{"formula": "monoclinic ordered CdBr0.5Cl1.5", "sg": "Cc, no. 9", "xc": "ML-HSE06", "predicted band gap [eV]": 4.20}
{"formula": "Zr2Cr3Al", "sg": "R-3m", "xc": "ML-HSE06", "predicted band gap [eV]": 0.00}
{"formula": "Fe3TiN4", "sg": "R-3m", "xc": "ML-HSE06", "predicted band gap [eV]": 0.00}
{"formula": "MgSiO3", "sg": "Cmcm", "xc": "ML-DD-r2SCANH", "predicted band gap [eV]": 9.08}
{"formula": "orthorhombic EuCo2O4", "sg": "Ama2, no. 40", "xc": "ML-HSE06", "predicted band gap [eV]": 0.27}
{"formula": "monoclinic Ag3InHfO5", "sg": "P2_1/m, no. 11", "xc": "ML-DD-r2SCANH with spin-orbit coupling", "predicted band gap [eV]": 2.61}
{"formula": "rhombohedral Na6VO6", "sg": "R-3, no. 148", "xc": "ML-HSE06", "predicted band gap [eV]": 1.10}
{"formula": "rhombohedral MnHf4(PO4)6", "sg": "R-3, no. 148", "xc": "ML-HSE06", "predicted band gap [eV]": 6.33}
{"formula": "trigonal Rb2LaLuS4", "sg": "P-3m1, no. 164", "xc": "ML-HSE06", "predicted band gap [eV]": 3.38}
{"formula": "monoclinic K4Be4Al3O10", "sg": "P2_1/c, no. 14", "xc": "ML-HSE06", "predicted band gap [eV]": 1.58}
{"formula": "triclinic C16H28Cl2F6Sb2Pd", "sg": "P-1, no. 2", "xc": "ML-HSE06", "predicted band gap [eV]": 4.13}
{"formula": "trigonal In2MoSe4", "sg": "P-3m1, no. 164", "xc": "ML-HSE06", "predicted band gap [eV]": 0.40}
{"formula": "triclinic Na3Se4", "sg": "P1, no. 1", "xc": "ML-HSE06", "predicted band gap [eV]": 1.37}
{"formula": "trigonal Ni3SnTe2F6", "sg": "P-3m1, no. 164", "xc": "ML-HSE06+D3", "predicted band gap [eV]": 2.10}
{"formula": "B5As2PSe3", "sg": "Pmm2", "xc": "ML-HSE06", "predicted band gap [eV]": 1.62}
{"formula": "monoclinic Ac3BiSb2O9", "sg": "C2/c, no. 15", "xc": "ML-HSE06", "predicted band gap [eV]": 2.77}
{"formula": "tetragonal Rb5LiO2Te", "sg": "P4/mmm, no. 123", "xc": "ML-HSE06", "predicted band gap [eV]": 1.99}
{"formula": "tetragonal LiAgIn2S4", "sg": "I-4, no. 82", "xc": "ML-DD-r2SCANH with spin-orbit coupling", "predicted band gap [eV]": 2.73}
{"formula": "CaHo2S4", "sg": "Pnma", "xc": "ML-DD-RSH-CAM with spin-orbit coupling", "remark": "4f levels left out", "predicted band gap [eV]": 2.97}
{"formula": "monoclinic K3NaAg2As2", "sg": "Pm, no. 6", "xc": "ML-HSE06", "predicted band gap [eV]": 1.58}
{"formula": "tetragonal C3SiO4S4", "sg": "P4mm, no. 99", "xc": "ML-HSE06", "predicted band gap [eV]": 3.94}
{"formula": "triclinic Pr6BrClO8", "sg": "P-1, no. 2", "xc": "ML-HSE06", "remark": "4f levels left out", "predicted band gap [eV]": 5.01}
{"formula": "triclinic Hf2WN4", "sg": "P-1, no. 2", "xc": "ML-HSE06", "predicted band gap [eV]": 0.31}
{"formula": "tetragonal AuCd8Sc15Ge8As32", "sg": "I-4, no. 82", "xc": "ML-HSE06", "predicted band gap [eV]": 0.14}
{"formula": "hexagonal Ra2Li3Co2Bi9S21", "sg": "P6_3/m, no. 176", "xc": "ML-HSE06", "predicted band gap [eV]": 0.94}
{"formula": "tetragonal Co4Si", "sg": "I4/m, no. 87", "xc": "ML-HSE06", "predicted band gap [eV]": 0.00}
{"formula": "orthorhombic BaHfSe3", "sg": "C222_1, no. 20", "xc": "ML-HSE06", "predicted band gap [eV]": 0.81}
{"formula": "Rb7TlGe7SiTe12", "sg": "R3", "xc": "ML-HSE06", "predicted band gap [eV]": 1.92}
{"formula": "cubic ordered CoTe0.75S0.25", "sg": "P-43m, no. 215", "xc": "ML-HSE06", "predicted band gap [eV]": 0.73}
{"formula": "monoclinic FeAl3N4", "sg": "Cm, no. 8", "xc": "ML-HSE06", "predicted band gap [eV]": 3.33}
{"formula": "Ba2LaInTe5", "sg": "Cmc21", "xc": "ML-HSE06", "predicted band gap [eV]": 1.34}
{"formula": "monoclinic C18H12N2O2Pt", "sg": "P2_1/c, no. 14", "xc": "ML-HSE06", "predicted band gap [eV]": 2.63}